Estimates, from a fitted model

# ML-estimated Debye θ [K]; ML-estimated volume per atom [Å³/atom]; ML-estimated thermal conductivity [W/(cm K)]
As$_{2}$Co$_{2}$Gd = 314, 16.03, 0.12
CaAg$_{0.93}$Cu$_{0.93}$P$_{2}$ = 304, 17.68, 0.064
Co$_{2}$Ga$_{9}$Se = 308, 16.98, 0.08
NdRu4As12 [Im-3] = 352, 18.07, 0.032
La4ZnP2 [I-43d] = 231, 27.7, 0.012
Ag$_{2}$Gd$_{2}$Mg = 174, 24.6, 0.11
TaTiVY = 211, 19.85, 0.12
LaSb$_{12}$Tm$_{4}$ = 210, 27.4, 0.09